crystal  space group  functional  longitudinal elastic wave velocity (vl) [km s⁻¹]
niobium boride Nb2B  I4/mcm  ML-r2SCAN  7.43
BaCaAg2In2  P-3m1  ML-r2SCAN  3.09
CaPd2Ga3  P6/mmm  ML-r2SCAN  4.75
NbMnCo2  Fm-3m  ML-r2SCAN  6.06
LaScPt  P-62m  ML-r2SCAN  3.44
intermetallic V2WMg  Fm-3m  ML-r2SCAN  5.31
SiScTi2Ga2  P-3m1  ML-r2SCAN  6.30
titanium zinc boride TiZnB2  Pmc2_1  ML-r2SCAN  8.33